{"compound": "As1 N3 O16 Pr4", "space_group": "P2_1/c, no. 14", "method": "ML-r2SCAN and r2SCAN+rVV10", "refractive index": 1.8}